RuBr2O (I4/mcm)
functional: ML-r2SCAN
Weiss constant θ: -198 K